Surrogate-model predictions for materials that may not exist (not calculations)

Calculations on β-Ga2O3/β-Al1.25Ga0.75O3 on β-Ga2O3(−201) with an ML model of a dielectric-dependent hybrid with spin–orbit coupling (remark: this method failed a lab check) yield an electron barrier from the first layer into the second of 1.0 eV.

Calculations on a neutral vacant Zn site in ZnRu2Si3 [Pnma, orthorhombic] (Zn-rich conditions) with ML-r2SCAN yield a formation energy of 1.4 eV.

With ML-r2SCAN, we obtain for La6Ga11PO28 [C2, monoclinic] (remark: without LO-TO splitting) a highest zone-center phonon frequency of 875 cm⁻¹.

With ML-r2SCAN, we obtain for the (0001) surface of KZr2N3 [P63/mmc] an ionization potential of 1.2 eV.

Calculations on Cr2GeO4 [Pnma] with ML-r2SCAN yield a bulk modulus of 126 GPa.

Calculations on amorphous Co56Fe27Ta17 with ML-r2SCAN (remark: a learned potential made the glass; the modulus is about 15% above a fully relaxed glass's) yield a Young's modulus of 165 GPa.

Calculations on LaSn3 on O-terminated diamond(001) with ML-r2SCAN with HSE06 band edges (remark: this method failed a lab check) yield an electron barrier of 4.0 eV.

Calculations on Sr12CoIrRh2 [P-31c, trigonal] with ML-r2SCAN yield an estimated band gap of 0.0 eV.

Calculations on the (100) surface of AsO2F [Cmcm] with ML-r2SCAN+rVV10 yield a surface energy of 0.2 J/m².

With ML-r2SCAN, we obtain for Ti3FePtAuAl3 [P-6] a bulk modulus of 152 GPa.

With ML-r2SCAN, we obtain for a neutral Cu vacancy in Cu2Pd3Te4 [Fd-3m] (Cu-rich) a formation energy of 0.3 eV.

With ML-r2SCAN+rVV10, we obtain for amorphous Ta50Mo22Al15Ge13 oxide (remark: a learned potential made the glass) a Young's modulus of 73 GPa.

With ML-r2SCAN+rVV10, we obtain for a neutral Al vacancy in Al2GeSe [I-42d] (Al-rich) a formation energy of 2.4 eV.

With ML-r2SCAN+rVV10, we obtain for a-As–Te–Se (6 at.% As, 30 at.% Te and 64 at.% Se) (remark: a learned potential made the glass) a Young's modulus of 15 GPa.

With ML-HSE06, we obtain for the (110) face of nickel orthotitanate [Imma, orthorhombic] (from the bulk band edges) an ionization potential of 6.2 eV.

With ML-r2SCAN+rVV10, we obtain for Mg2RhSb [F-43m] a formation energy of -0.4 eV per atom.

Calculations on the (001) face of Ca2CrO5 [C2/m, monoclinic] (from the bulk band edges) with ML-r2SCAN yield an ionization potential of 6.4 eV.

With ML-r2SCAN, we obtain for Cu2ZrO5 [P21/c, monoclinic] an electronic permittivity of 10.

With ML-r2SCAN, we obtain for the (100) surface of PtGeAs [P21/c] a work function of 5.0 eV.

With ML-HSE06+D3, we obtain for PtRuP8I24 [P-42m, tetragonal] a formation energy of -0.1 eV per atom.

Calculations on a Fe-on-Ga substitution in GaAl3Sb4 [P-43m, cubic] with ML-HSE06 (remark: further charges may be stable) yield a transition level above valence band (+1/0) of 0.0 eV.

Calculations on the β-Al1.25In0.5Ga0.25O3/β-AlxIn1−xGaO3 (x = 0.5) heterojunction on a (001) β-Ga2O3 substrate with an ML model of a dielectric-dependent hybrid with spin–orbit coupling (remark: this method failed a lab check) yield a hole barrier from the first layer into the second of -0.3 eV.

With ML-r2SCAN, we obtain for the (201) face of TaRuGa [C2/m, monoclinic] a work function of 4.5 eV.

With an ML model of the study of adsorption in HSE06 (starting from r2SCAN's structures), we obtain for the (0001) face of Sc2H [R-3m, rhombohedral] an adsorption energy of CO by HSE06 of -3.1 eV.